# Neural-network predictions for real and hypothetical materials (not first-principles results)

ML-r2SCAN+rVV10 predicts that the interchange of one Ga atom and one S atom in Ga2S3 (gallium(III) sulfide) [P21/c] (charge: 0) has a total energy change on exchanging the positions of two nearby atoms of 4.1 eV.
ML-r²SCAN predicts that Ba and Sb on each other's sites in Ba2PtSb [P63/mmc] (charge: 0) has a total energy change on exchanging the positions of two nearby atoms of 3.1 eV.
ML-r²SCAN gives the interchange of one Ca atom and one Ba atom in BaCa6O8 [Fm-3m] (charge: 0) a total energy change on exchanging the positions of two nearby atoms of -0.3 eV.
ML-r²SCAN gives the interchange of one Mo atom and one Sc atom in MoSc3C4 [Immm] (charge: 0) a total energy change on exchanging the positions of two nearby atoms of 1.4 eV.
ML-r²SCAN gives the interchange of one B atom and one Fe atom in Sc2Al4Fe3B4Ir5 [Pm] (charge: 0) a total energy change on exchanging the positions of two nearby atoms of 2.2 eV.
ML-r²SCAN predicts that Al and W on each other's sites in AlW [Amm2] (charge: 0) has a total energy change on exchanging the positions of two nearby atoms of 1.2 eV.
ML-r²SCAN gives the interchange of one Se atom and one Te atom in Ba8Te4Se3S [C2/m] (charge: 0) a total energy change on exchanging the positions of two nearby atoms of -0.1 eV.
ML-r2SCAN+rVV10 predicts that the interchange of one Mn atom and one Rb atom in MnRb2Te2 [Ibam] (charge: 0) has a total energy change on exchanging the positions of two nearby atoms of 2.7 eV.
ML-r²SCAN gives the interchange of one Sn atom and one Hf atom in SnHf [Cmcm] (charge: 0) a total energy change on exchanging the positions of two nearby atoms of 2.8 eV.
ML-r²SCAN gives the interchange of one Sn atom and one Mg atom in Sn7Mg6O20 [P-1] (charge: 0) a total energy change on exchanging the positions of two nearby atoms of 0.6 eV.
ML-r²SCAN gives the interchange of one F atom and one Te atom in Bi2TeF4 [Cm] (charge: 0) a total energy change on exchanging the positions of two nearby atoms of 1.5 eV.
ML-r²SCAN gives the interchange of one Y atom and one Te atom in Y7Te [Cmcm] (charge: 0) a total energy change on exchanging the positions of two nearby atoms of 1.8 eV.